Estimated by a model fitted to DFT

Calculations on a Mg atom occupying a Ga site paired with a H atom at an interstitial site in hexagonal GaN with ML-estimated HSE06 yield a binding energy (positive if they attract) (Mg_Ga(-1) + H_i(+1) → Mg_Ga–H_i(0)) of 1.12 eV.
Calculations on a nearest-neighbor pair of a Cl_i interstitial and Re substituting for In in zinc-blende InP with ML-estimated HSE06 yield an energy lowering upon pairing, Re_In(+2) + Cl_i(+1) → Re_In–Cl_i(+3) of -0.12 eV.
With ML-HSE06, we obtain for carbon in place of one silicon atom next to an I_Si substitution in silicon an energy gain upon C_Si(0) + I_Si(0) → C_Si–I_Si(0) of 1 eV.
With estimated HSE06, we obtain for Cl at an interstitial site adjacent to substitutional Al on the C site in C in Fd-3m a reaction energy gain for Al_C(-1) + Cl_i(+1) → Al_C–Cl_i(0) of 2.12 eV.
With estimated HSE06, we obtain for a single Cl interstitial immediately neighbouring substitutional Sc on the Al site in wurtzite AlN a binding energy (positive if they attract) (Sc_Al(0) + Cl_i(+1) → Sc_Al–Cl_i(+1)) of 0.43 eV.